ML estimates for materials that may not exist (not calculations)

When the (111) MoBaN3 surface (C2/m) is calculated with ML-r²SCAN, the ionization potential is 3.78 eV.
When the (1-20) Ga12O17 surface (P-1) is calculated with ML-r²SCAN, the ionization potential is 6.68 eV.
We ran ML-r²SCAN on the (110) surface of CuBe2AlSe4 (I-4) and found that its ionization potential is 5.59 eV.
We ran ML-r²SCAN on the (10-1) surface of BaNb2O6 (C2) and found that its ionization potential is 6.41 eV.
We ran ML-LDA on the (100) TiMgN2 surface (Pna21) and found that its ionization potential is 4.22 eV.
We ran ML-r2SCAN+U on the (031) surface of NaLaTa2O7 (Imma) and found that its ionization potential is 5.94 eV.
We ran ML-r²SCAN on the (001) AuTlS surface (Cmce) and found that its ionization potential is 4.38 eV.
We ran ML-r²SCAN on the (001) Mg2HgSi3As6 surface (P1) and found that its ionization potential is 5.36 eV.